Estimates from a network trained on simulations for real and hypothetical materials.

Formula  Symmetry  System  Method  Remark  Result
tetragonal Ni7Mg  I4/mmm, No. 139  (101)-oriented surface  ML-r²SCAN  -  workfunction 4.22 eV
PdCoO2(0001) (R-3m) on an YCuO2(11-22) (P63/mmc) substrate  -  -  ML-r2SCAN+rVV10 with HSE06 band edges  this method failed a lab check  n-type SBH 2.38 eV
interface of ZnTe with In0.25Al0.25Ga0.5As0.9375Sb0.0625, strained to Zn0.6875Cd0.3125S (001)  -  -  ML-HSE06+SOC  this method failed a lab check  band offset VBM(ZnTe) − VBM(In0.25Al0.25Ga0.5As0.9375Sb0.0625) 0.26 eV
ZrSiO4(110) (I41/amd) on Si(100) (Fd-3m)  -  -  ML-r2SCAN+rVV10 with HSE06 band edges  -  band offset VBM(ZrSiO4) − VBM(Si) -4.60 eV
monoclinic LuTaO4  P2/c, No. 13  O diffusion via vacancies, ion charge: -2, path: the easiest  ML-HSE06 on a learned potential's paths  -  activation barrier for hopping 0.93 eV
Mg2ZrO4  R-3m  -  ML-r²SCAN  -  conduction-band effective mass 0.79 m_e
monolayer BiOI on Os(10-10)  -  -  ML-r2SCAN+rVV10  -  Wad (unrelaxed) 0.83 J m-2
C11H14ClN3O  P21  -  ML-r²SCAN  -  elastic shear modulus 4.71 GPa